Predictions of a model fitted to DFT for real and hypothetical materials.

formula; symmetry; system; theory; remark; result
interface of InAlAs (In content 75%) with AlAsSb (Sb content 31.25%), (001) orientation, at the in-plane lattice constant of AlAs; -; -; ML-HSE06 + SOC; this method failed a lab check; hole barrier from the first layer into the second 0.07 eV
Na(110)/CaO(110) interface; -; -; ML-r2SCAN+rVV10; this method failed a lab check; work of separation 0.93 J/m²
gadolinium indium oxide GdIn3O6; P-3m1; -; ML-DFT-r2SCAN; -; mean linear thermal expansion at 300 K 6.4 ppm/K
Pd-Ag-Zn compound Pd4AgZn3; P4/mmm; (001)-oriented surface; ML-DFT-r2SCAN; -; work function 4.13 eV
Ni-Pd-Cs compound NiPd8Cs2; P-1; -; ML-DFT-r2SCAN; -; predicted band gap 0.00 eV
C16H10; P2_1/c; C vacancy (V_C) diffusion, path: the easiest; ML-r2SCAN on a learned potential's paths; -; migration barrier 0.98 eV
Li4Ir(BO2)6; R-3; (0001)-oriented surface, from the bulk band edges; ML-DFT-r2SCAN; -; ionization energy 4.34 eV
InAs0.5P0.5/Al0.75Ga0.25As0.0625Sb0.9375 on In0.375Ga0.625As(001); -; -; ML-HSE06 + SOC; this method failed a lab check; electron barrier from the first layer into the second 0.73 eV
Bi3Te2Se2; C2/m; (201)-oriented surface; ML-r2SCAN+rVV10; -; work function 4.09 eV
niobium zinc antimonide Nb5ZnSb2; I4/mcm; (001)-oriented surface; ML-r2SCAN+rVV10; -; work function 3.90 eV
strontium silver indium selenide SrAg2InSe4; I-42m; -; ML-DFT-r2SCAN; -; shear modulus 16.9 GPa
Zr3In/Ge(100) interface; -; -; ML-r2SCAN with HSE06 band edges; this method failed a lab check; electron barrier 0.41 eV
NaSn4(PO4)3; R3c; 300 K; ML-DFT-r2SCAN; -; isotopically pure lattice thermal conductivity 0.75 W/(m K)
strontium tin bismuth phosphide Sr2SnBiP; P2_1/m; (001)-oriented surface, from the bulk band edges; ML-r2SCAN+rVV10; -; ionization energy 3.54 eV
MnAlGe on Si(111), with segregated S; -; -; ML-r2SCAN with HSE06 band edges; this method failed a lab check; electron barrier 0.35 eV
barium lead oxide BaPb2O5; C2/c; -; ML-DFT-HSE06; without LO-TO splitting; top optical phonon 622 cm-1